Surrogate-model predictions

SnO (P4/nmm), interstitial Ge (Geᵢ) diffusion, tetragonal, q = -2 by surrogate r2SCAN -> migration barrier 0.99 eV
TiO₂ (I4₁/amd), interstitial H (Hᵢ) diffusion, anatase, q = -1 by ML-r2SCAN -> migration barrier 0.72 eV
In₂O₃ (Ia3̄), interstitial Ta (Taᵢ) diffusion, bixbyite, q = +1 by ML-estimated HSE06 -> migration barrier 1.83 eV
Y₃Al₅O₁₂ (Ia3̄d), diffusion of the Cl(O)-V(O) complex, garnet, q = +1 by estimated r2SCAN -> migration barrier 3.53 eV
GaSb (F4̄3m), diffusion of the W(Ga)-V(Ga) complex, zinc-blende, q = +2 by ML-estimated r2SCAN -> migration barrier 1.91 eV
SiC (F4̄3m), diffusion of the S(C)-V(C) complex, 3C, q = +1 by surrogate HSE06 -> migration barrier 4.77 eV
Al2O3 (C2/m), Te migration by the vacancy mechanism, θ-phase, on O's site, paired with a vacancy of O, charge +2 by ML-HSE06 -> migration barrier 2.97 eV
ZrO₂ (P4₂/nmc), interstitial Au (Auᵢ) diffusion, tetragonal, q = +3 by ML-HSE06 -> migration barrier 2.38 eV
GaN (P63mc), Cr migration by the interstitial mechanism, wurtzite, charge 0 by ML-predicted HSE06 -> migration barrier 1.28 eV
HfO₂ (P2₁/c), interstitial I (Iᵢ) diffusion, monoclinic, q = +1 by ML-predicted r2SCAN -> migration barrier 1.84 eV
CaF₂ (Fm3̄m), diffusion of the Sn(Ca)-V(Ca) complex, fluorite-type, q = -2 by ML-r2SCAN -> migration barrier 2.05 eV
Si₂N₂O (Cmc2₁), interstitial Nb (Nbᵢ) diffusion, orthorhombic, q = +3 by estimated r2SCAN -> migration barrier 1.19 eV